Surrogate-model predictions

## CuAl (10-1)/SmSF (001) junction
surrogate r²SCAN+rVV10 results
remark: this method failed a lab check: work of separation
work of separation per unit area: 1.24 J/m^2

## Pd2Si (11-21)/InTe (110) junction
surrogate r²SCAN+rVV10 results
work of separation per unit area: 1.27 J/m^2

## Pd2Ge (10-10)/CaO (100) junction
surrogate r²SCAN+rVV10 results
remark: this method failed a lab check: work of separation
work of separation per unit area: 1.26 J/m^2

## P63/mmc BN(0001) on R-3c InF3(0001)
surrogate r²SCAN+rVV10 results
work of separation per unit area: 0.29 J/m^2

## Fm-3m Ag(110) on R3m MoS2(0001)
surrogate r²SCAN+rVV10 results
remark: this method failed a lab check: work of separation
work of separation per unit area: 0.83 J/m^2

## Re (10-10)/GaPO4 (10-12) junction
surrogate r²SCAN+rVV10 results
remark: this method failed a lab check: work of separation
work of separation per unit area: 1.91 J/m^2

## Cu (111)/RuSb2 (010) junction
surrogate r²SCAN+rVV10 results
remark: this method failed a lab check: work of separation
work of separation per unit area: 1.94 J/m^2

## C2/c LaNbO4(110) on Fm-3m CaF2(111)
surrogate r²SCAN+rVV10 results
work of separation per unit area: 0.68 J/m^2

## cubic ZnS (110)/RuSi (110) junction
surrogate r²SCAN+rVV10 results
work of separation per unit area: 1.16 J/m^2

## YCo5 (10-10)/Ca2Sn (001) junction
surrogate r²SCAN+rVV10 results
remark: this method failed a lab check: work of separation
work of separation per unit area: 2.64 J/m^2

## TaN (11-20) (P-62m)/Ti (10-10) junction
surrogate r²SCAN+rVV10 results
work of separation per unit area: 5.4 J/m^2

## Mo3Te4 (10-11)/NdZn (100) junction
surrogate r²SCAN+rVV10 results
work of separation per unit area: 2.02 J/m^2

## TbZn (111)/Li3As (10-10) junction
surrogate r²SCAN+rVV10 results
remark: this method failed a lab check: work of separation
work of separation per unit area: 1.39 J/m^2

## Rh2P (110)/trigonal Si3N4 (10-10) junction
surrogate r²SCAN+rVV10 results
remark: this method failed a lab check: work of separation
work of separation per unit area: 2.04 J/m^2

## Ni3Si (111)/InP (111)B junction
surrogate r²SCAN+rVV10 results
remark: this method failed a lab check: work of separation
work of separation per unit area: 2.33 J/m^2

## InTe (100)/SrMg (110) junction
surrogate r²SCAN+rVV10 results
work of separation per unit area: 1.43 J/m^2

## cubic HfO2 (110)/ZnSiN2 (010) junction
surrogate r²SCAN+rVV10 results
work of separation per unit area: 2.16 J/m^2

## P-62m Pt2Ge(10-10) on Fm-3m YSb(100)
surrogate r²SCAN+rVV10 results
work of separation per unit area: 2 J/m^2

## Ca4Bi2O (001)/Ag2GeS3 (100) junction
surrogate r²SCAN+rVV10 results
work of separation per unit area: 0.95 J/m^2

## BaSnO3 (110)/TlBr (110) junction
surrogate r²SCAN+rVV10 results
work of separation per unit area: 0.95 J/m^2

## ZrC (100)/Re (0001) junction
surrogate r²SCAN+rVV10 results
work of separation per unit area: 3.56 J/m^2

## TaSi2 (0001)/K (110) interface
surrogate r²SCAN+rVV10 results
remark: this method has passed no lab check, and failed one on pairs that react
interface separation energy: 0.97 J/m^2

## SrVO3 (110)/Mo (110) interface
surrogate r²SCAN+rVV10 results
remark: this method has passed no lab check, and failed one on pairs that react
interface separation energy: 2.33 J/m^2

## SiTe2 (0001)/Cs2GeF6 (111) junction
surrogate r²SCAN+rVV10 results
remark: this method failed a lab check: work of separation
work of separation per unit area: 0.16 J/m^2